Estimates, from a fitted model

# ML-estimated volume per atom [Å^3]
CuHfIn2Pr2Pt8 18.1
Cl14Sr4Zn3 26
LiMnO6Pr2 (P21/c, monoclinic) 11.5
In2Li (I41/amd, tetragonal) 22
LiLaBi 27
OPrZr 19.2
Sc0.98Zr0.02Rh3 14.8
AlO2SeY 15.4